{"compound": "Co2Pt", "space_group": "Pnma", "method": "ML-DFT (r2SCAN)", "Im(ε) at 633 nm": 29.2}